Estimates, from a fitted model

# ML-estimated Debye temperature [K]; ML-estimated Youngs modulus [GPa]
Ti₀.₁₅Mn₀.₈₅Nb₂Zn₂Cu₁.₅O₂ is 345 184
TbZn₁₃ is 352 139
NiSiS is 516 194
Ca₂CdAu₂ is 191 59
Y₂Si₅Ru₃ is 435 223
P₁₅Ir₂Se₁₅ is 222 43.1
Y₃Bi₅O₁₂ is 307 106
PrSiIr is 211 76
GePPt is 394 219
monoclinic BaIr₂Ge₂ (P2₁/c) is 235 117
Sr₈Ga₃₀.₃Si₁₅.₇ is 306 77
Na₂Hf₂Sb₂O is 189 70
La₂Ge is 211 68
RhFeGeC is 365 185
H₁₆C₂₆Se₂ is 242 11.4
tetragonal LuAl₂B₂C (I4/mmm) is 562 259
KMn₂As₂ is 219 45.7
AlBrO is 321 66
Y0.95Dy0.05 (P63/mmc) is 235 62
CaNiCO₄ is 524 125
cubic Ti₆Ag₇Al₁₆ (Fm3̄m) is 400 153
S(AlRh)₂ is 382 186
Al₄Sn₅ is 264 74
MnRhGa₃ is 316 153
Ru₄O₉ is 581 271
tetragonal O₀.₁₅Ba₀.₈₅Rh₂P₂ (I4/mmm) is 295 130
Ba₀.₉₂Ni₄Sb₅.₄₇Sn₆.₅₃ is 265 111
MoMnSi is 475 290
K0.7802Cs0.0498Fe1.72Se2 is 180 30.7
Ba3Al2P4 is 278 69
GeScY is 357 131
SrAg₃.₇Si₀.₃ is 196 61